Estimates for ideal, clean interfaces

Sr(111) on LaOCl(001) (matlockite structure) was studied in ML-r2SCAN+rVV10 (remark: this method failed a lab check: a work of adhesion's change between two substrates), where its work of separation equals 0.39 J/m². a tetragonal Ta$_4$N$_5$(100)/tetragonal Nb$_4$O$_5$(101) stack was studied in ML-r2SCAN+rVV10, where its work of separation equals 2.97 J/m². Pm-3m TiRe(110) on C2/c SnNb2O6(100) was studied in ML-r2SCAN+rVV10 (remark: this method failed a lab check: work of separation), where its work of separation equals 1.47 J/m². P-6m2 MoC(10-10) on P63/mmc PdTe(10-10) was studied in ML-r2SCAN+rVV10, where its work of separation equals 2 J/m². Within ML-r2SCAN+rVV10, V(110) on top of MoB$_2$(01−12) (remark: this method has passed no lab check, and failed one on pairs that react) is found to have a work of separation of 5.36 J/m². Within ML-r2SCAN+rVV10, an orthorhombic NbB(111)/C15 YPt$_2$(110) stack is found to have a work of separation of 4.5 J/m². a cubic Cs$_2$TeCl$_6$(110)/antiperovskite Na$_3$OCl(110) stack was studied in ML-r2SCAN+rVV10, where its work of separation equals 0.23 J/m². Within ML-r2SCAN+rVV10, a fcc Cu(110)/hexagonal Ru(0001) stack is found to have a work of separation of 3.62 J/m². Fm-3m Pd(111) on Pbam Y4C5(110) was studied in ML-r2SCAN+rVV10, where its work of separation equals 3.32 J/m². a hexagonal Ru(10-10)/tetragonal Cu$_2$CdSiTe$_4$(001) stack was studied in ML-r2SCAN+rVV10 (remark: this method failed a lab check: work of separation), where its work of separation equals 2.09 J/m². Within ML-r2SCAN+rVV10, a tetragonal Ta$_2$Ni(101)/fluorite-type NiSi$_2$(111) stack is found to have a work of separation of 4.16 J/m². a cubic ScSb(100)/rhombohedral KLaTe$_2$(10-14) stack was studied in ML-r2SCAN+rVV10 (remark: this method failed a lab check: work of separation), where its work of separation equals 0.51 J/m². an orthorhombic Cu$_2$SnTe$_3$(010)/orthorhombic CaTi$_2$O$_4$(021) stack was studied in ML-r2SCAN+rVV10, where its work of separation equals 1.52 J/m². a hexagonal Ti$_2$InN(0001)/rock-salt GdSb(100) stack was studied in ML-r2SCAN+rVV10, where its work of separation equals 2.94 J/m². a pyrochlore Bi$_2$Ir$_2$O$_7$(111)/trigonal Ge$_2$Sb$_2$Te$_5$(0001) stack was studied in ML-r2SCAN+rVV10 (remark: this method failed a lab check: work of separation), where its work of separation equals 0.84 J/m². Within ML-r2SCAN+rVV10, a δ-NbN(100)/orthorhombic Pd$_3$S(111) stack is found to have a work of separation of 2.33 J/m². an orthorhombic ScSi(010)/cubic Mg$_2$Ge(110) stack was studied in ML-r2SCAN+rVV10 (remark: this method failed a lab check: work of separation), where its work of separation equals 1.38 J/m². Within ML-r2SCAN+rVV10, a cubic LaMg(100)/hexagonal Ru$_7$B$_3$(10-10) stack is found to have a work of separation of 3.87 J/m². a rhombohedral InF$_3$(10-14)/columbite MgNb$_2$O$_6$(110) stack was studied in ML-r2SCAN+rVV10, where its work of separation equals 1.48 J/m². Within ML-r2SCAN+rVV10, a hexagonal MoS$_2$(0001)/cubic CdS(111)B stack is found to have a work of separation of 0.33 J/m². a cubic VN(100)/cubic Yb(100) stack was studied in ML-r2SCAN+rVV10, where its work of separation equals 1.67 J/m². Within ML-r2SCAN+rVV10, P63/mmc NiSb(10-10) on Fm-3m Xe(111) (remark: this method failed a lab check: work of separation) is found to have a work of separation of 0.17 J/m². a cubic SrTl(111)/trigonal La$_2$O$_3$(0001) stack was studied in ML-r2SCAN+rVV10 (remark: this method failed a lab check: work of separation), where its work of separation equals 0.69 J/m². a cubic LaNi$_2$(110)/half-Heusler LiZnP(110) stack was studied in ML-r2SCAN+rVV10 (remark: this method failed a lab check: work of separation), where its work of separation equals 1.98 J/m². Im-3m W(110) on F-43m BAs(111)B was studied in ML-r2SCAN+rVV10 (remark: this method failed a lab check: work of separation), where its work of separation equals 3.16 J/m². Within ML-r2SCAN+rVV10, a hexagonal NbSi$_2$(10-11)/orthorhombic Rb$_2$PtS$_2$(011) stack (remark: this method failed a lab check: work of separation) is found to have a work of separation of 0.6 J/m². an orthorhombic NbB(010)/tetragonal Ti$_4$O$_5$(100) stack was studied in ML-r2SCAN+rVV10, where its work of separation equals 3.14 J/m². Y(0001) on top of PdSi(111) was studied in ML-r2SCAN+rVV10 (remark: this method has passed no lab check, and failed one on pairs that react), where its work of separation equals 3.34 J/m². a tetragonal Ta$_2$B(101)/TiSi2-type RuAl$_2$(111) stack was studied in ML-r2SCAN+rVV10 (remark: this method failed a lab check: work of separation), where its work of separation equals 4.76 J/m². Within ML-r2SCAN+rVV10, Sb(0001) on top of rutile-type TiO$_2$(101) (remark: this method failed a lab check: a work of adhesion's change between two substrates) is found to have a work of separation of 0.3 J/m². Pm-3m CoAl(110) on P63/mmc PtSn(10-10) was studied in ML-r2SCAN+rVV10, where its work of separation equals 2.5 J/m². Within ML-r2SCAN+rVV10, a tetragonal Ti$_5$Te$_4$(110)/TiO$_2$(100) (P4$_2$/mnm) stack (remark: this method failed a lab check: work of separation) is found to have a work of separation of 0.67 J/m².